Calculated results with some random noise added

Diffusing Si interstitials with charge 0 in BN (F-43m) (zinc-blende) was studied in approximate r2SCAN (remark: At the highest saddle the closed shell isn't the lowest electronic state), where its migration barrier (in all three dimensions) equals 6 eV. Migration of interstitial Br in Si (Fd-3m) (diamond-cubic, charge +1) was studied in approximate r2SCAN (remark: The program warned of excitonic_instability at the lowest form or on the highest hop, so an electronic state may not be the lowest; At the highest saddle the closed shell isn't the lowest electronic state; If the spin changes on the way, to 2 unpaired electrons, the barrier in r2SCAN in the smaller cell could be as low as 1.60 eV), where its rate-limiting migration barrier (in all three dimensions) equals 1.46 eV. The -2 state of mobile interstitial O in CaF2 (fluorite-type) was studied in approximate r2SCAN (remark: In r2SCAN a form with the displaced host atom further from the guest, or the host further rearranged, lies up to 0.1 eV below the lowest compact form), where its migration barrier (in all three dimensions) equals 0.87 eV. Migration of interstitial O in SiC (P63mc) (4H, charge -2) was studied in approximate r2SCAN, where its migration energy (within the (0 0 1) plane) equals 2.65 eV.